Estimates, from a fitted model

compound | ML-estimated fundamental band gap [electron volts]
Br1 Fe1 Te1, 1.2
CaNaAs, 1.4
Na1 P2 S6 V1, 1.6
Ba₂FeO₂Cu₁.₅Se₁.₈S₀.₂, 1.2
PbSe0.75S0.25, 0.25
WS1.04Se0.96, 1.8
AgHo0.8Al0.2Se2, 1.8
cadmium mercury selenide (Cd₀.₅₈Hg₀.₄₂Se), 0.76
BiSBr₀.₁₆Cl₀.₈₄, 1.9
As2 Ga2 S7, 2.6
NaInS₀.₁₆Se₁.₈₄, 2.6
strontium barium gallium oxide (Sr₀.₃Ba₂.₇Ga₄O₉), 4.5
strontium zinc tin sulfide (SrZnSnS₄), 2.9
indium aluminum telluride (InAlTe₃), 1.4
strontium bismuth selenide (Sr₃Bi₄Se₉) [Pnma], 0.67
nickel iron aluminum oxide (Ni₀.₃₅Fe₀.₆₅Al₂O₄), 3.0
N1 P1 Sr3, 1.3
Ba1 Ge1 Te2, 0.9
C₅.₇₆Si₀.₂₄H₆, 2.7
Ca6 Fe1 Ge2 O16 Ta2, 2.7
Br1 Cl7 Fe2 Te2, 2.0
Bi3 N1 O11 Zr2, 3.1
O6 Si2 Sr1 Zn1, 6.3
strontium cerium zinc oxide (SrCe₂ZnO₅), 3.4